crystal & method & remark & work of adhesion W$_{ad}$ (at most 2γ_metal) [J/m²] \\
\hline
CuPd(110)/BaF$_2$(110) (fluorite structure) interface & ML-r2SCAN+rVV10 & this method failed a lab check & 0.52 \\